# A fitted model's guesses for possibly hypothetical materials (not calculations)

## BaSmSnF₇ in P3̄1c
ML-r2SCAN+rVV10 results
remark: without LO-TO splitting
ω_max(Γ): 442 cm-1

## Mg₂InGaO₅ (001) in Imma
ML-r²SCAN results
surface energy σ: 1.30 J m-2

## ZrGeO₃ (112̄0) in R3̄
ML-r²SCAN results
surface energy σ: 0.51 J m-2

## Pb(001) on HfGeO4(001) (scheelite structure)
ML-r2SCAN+rVV10 with HSE06 band edges results
electron injection barrier: 1.43 eV

## Mg₅ZrIr₄ (001) in P4/mmm
ML-RPBE results
RPBE-calculated adsorption energy E_ads for CH₃: 0.53 eV

## Fm3̄m PbSe (110)/P6₃mc InN (112̄0) junction
ML-r2SCAN+rVV10 results
remark: this method failed a lab check
interfacial work of separation: 1.04 J m-2

## AgPaVS₄ in Imma
ML-r²SCAN results
me*: 5.3 m0

## Sc₆Al₂Re₃Mo₆W₃ (101̄4) in P3m1
ML-r²SCAN results
workfunction: 3.75 eV

## Ti₅N₂ (101̄7) in R3̄m
ML-r²SCAN results
workfunction: 3.88 eV

## Im3̄m V (100)/I4/m Zr₅Te₄ (110) junction
ML-r2SCAN+rVV10 results
remark: this method failed a lab check
interfacial work of separation: 2.15 J m-2

## Ag2HgGeS4 in Pna21
ML-r²SCAN results
optical permittivity ε_opt: 7.29

## NiRh₃B₃ in Pnma
ML-r²SCAN results
free-carrier plasma frequency: 3.20 eV